Estimated by a model fitted to DFT

With ML-estimated r2SCAN, we obtain for vacancy-mediated As diffusion in Al2O3 in C2/m (θ-phase, on Al's site, paired with a vacancy of Al, charge -1) a long-range migration barrier of 3.36 eV.

Calculations on a complex of Mg at a Si site and Sr on the Si site in alpha-quartz SiO2 in P3221 with surrogate HSE06 yield a fixed-charge binding energy for Mg_Si(-2) + Sr_Si(-2) → Mg_Si–Sr_Si(-4) of -2.19 eV.

With ML-HSE06, we obtain for the As_N-N_i complex in c-BN an energy released by the reaction As_N(+1) + N_i(+1) → As_N–N_i(+2) of 1.36 eV.

Calculations on the B_C substitutional defect with Bi on the C sublattice as its nearest neighbour in diamond with estimated HSE06 yield a binding energy (attraction positive) for B_C(-1) + Bi_C(-1) → B_C–Bi_C(-2) of -0.85 eV.

With estimated HSE06, we obtain for La on Hf's site next to Re on Hf's site in HfZrO4 in Pc (an ordered alloy) (remark: shallow levels aren't counted) a location of ε(-4/-5) above the valence band edge of 5.49 eV.

Calculations on the Ge vacancy directly beside substitutional Te on the Ge site in diamond-cubic Ge with ML-predicted HSE06 (remark: shallow levels aren't counted) yield a depth of the +1/0 level below the CBM of 0.73 eV.

Calculations on As on O's site next to Ba on Hf's site in monoclinic HfO2 with estimated HSE06 yield a binding energy for As_O(+5) + Ba_Hf(-2) → As_O–Ba_Hf(+3) of 4.1 eV.

With ML-r2SCAN, we obtain for vacancy-mediated Ag_Ga (V_Ga partner) [+1] in zinc-blende GaSb an activation energy for migration of 1.41 eV.

Calculations on calcium migration by the interstitial mechanism in SiC in P63mc (4H, charge +2) with ML-estimated HSE06 yield a long-range migration barrier of 2.46 eV.

Calculations on N at a site normally held by O paired with Zn occupying one Ga site at nearest-neighbour distance in InGaZnO4 in P2/m (an ordered alloy) with ML-estimated HSE06 yield a fixed-charge binding energy (q = +3) of 2.24 eV.

Calculations on the 1NN complex of Ba at a site normally held by In with a single Mo atom replacing In in bixbyite In2O3 in Ia-3 with estimated HSE06 yield a neutral complex dissociation energy of 2.49 eV.

With surrogate HSE06, we obtain for substitutional In on the Ca site as a nearest neighbour of K at an interstitial site in fluorite CaF2 a binding energy in the neutral charge state of 2.52 eV.

Calculations on indium substituting for silicon next to a chromium interstitial in zinc-blende SiGe in F-43m (an ordered alloy) with ML-HSE06 (remark: shallow levels aren't counted) yield a (+1/0) level measured from the valence band maximum of 0.42 eV.

With ML-estimated HSE06, we obtain for an Al_Zn substitution next to a F_i interstitial in wurtzite ZnO in P63mc a binding energy for E_F pinned at the valence band's top of -0.06 eV.

Calculations on a complex of La in place of one Ga atom and the Ga vacancy in beta-Ga2O3 in C2/m with estimated HSE06 yield a binding energy when E_F lies at mid-gap of 0.97 eV.

Calculations on the first-neighbour pair formed by Se at a site normally held by N and Mg at a site normally held by Al in wurtzite AlN in P63mc with ML-predicted HSE06 yield a neutral binding energy of 5.43 eV.

With ML-HSE06, we obtain for C on O's site next to interstitial Be in rock-salt MgO a binding energy of the neutral pair of 6.74 eV.

With estimated HSE06, we obtain for barium on the zirconium site next to a Li_Zr substitution in monoclinic ZrO2 a complex binding energy, Ba_Zr(0) + Li_Zr(0) → Ba_Zr–Li_Zr(0) of 2.1 eV.

With surrogate HSE06, we obtain for beryllium in place of one gallium atom paired with nitrogen in place of one gallium atom in wurtzite GaN a binding energy of the pair in charge state -2 of -0.06 eV.

Calculations on the Mg_Zn-N_i pair in sphalerite ZnSe with ML-HSE06 yield a binding energy (positive if they attract) (Mg_Zn(0) + N_i(0) → Mg_Zn–N_i(0)) of 0.33 eV.

Calculations on O on As's site next to Se on As's site in zinc-blende GaAs with estimated HSE06 yield a pair binding energy (O_As(-1) + Se_As(+1) → O_As–Se_As(0)) of 0.71 eV.

With surrogate HSE06, we obtain for a vanadium interstitial defect neighboring a H interstitial defect in silicon-I a binding energy (neutral defects, energy released on pairing) of 2.19 eV.

With ML-estimated HSE06, we obtain for Si on Sn's site next to interstitial Mn in rutile SnO2 (remark: shallow levels aren't counted) a location of ε(+3/+2) above the valence band edge of 1.43 eV.

With surrogate HSE06, we obtain for the Sc_In substitutional defect directly beside S on the As sublattice in In0.5Ga0.5As, with In and Ga in alternate (001) planes (the real alloy is mostly random) a neutral binding energy of 0.1 eV.

Calculations on migration of interstitial Na in LiTaO3 in R3c (rhombohedral, charge +1) with estimated r2SCAN yield a hopping barrier for long-range diffusion of 1.77 eV.

With ML-HSE06, we obtain for Lu replacing a Be atom next to a Na_i interstitial in wurtzite BeO an energy released by the reaction Lu_Be(-1) + Na_i(-1) → Lu_Be–Na_i(-2) of 1.6 eV.

Calculations on Zr replacing an In atom paired with a Li interstitial in zinc-blende InP with ML-HSE06 yield a fixed-charge binding energy for Zr_In(+1) + Li_i(+1) → Zr_In–Li_i(+2) of -0.32 eV.

With ML-HSE06, we obtain for the nearest-neighbour configuration of a single Ta atom replacing La and one Hf atom in place of a host La atom in hexagonal La2O3 a binding energy of the pair in charge state -3 of 0.38 eV.

With estimated HSE06, we obtain for a tellurium atom occupying an oxygen site beside rhenium at a scandium site in cubic Sc2O3 in Ia-3 a binding energy of the pair in charge state +7 of -2.12 eV.

With ML-estimated HSE06, we obtain for a Ta atom occupying a Si site beside substitutional Ge on the Si sublattice in β-Si3N4 in P63/m a binding energy for Ge_Si(-2) + Ta_Si(-1) → Ge_Si–Ta_Si(-3) of 0.07 eV.

Calculations on Mg at a site normally held by Ti with Ge at a site normally held by Sr as its nearest neighbour in tetragonal SrTiO3 with surrogate HSE06 yield a binding energy in the neutral charge state of 3.58 eV.

Calculations on Hf on Ge's site next to Nb on Ge's site in α-quartz GeO2 in P3121 with ML-estimated HSE06 yield a binding energy of the neutral pair of 0.27 eV.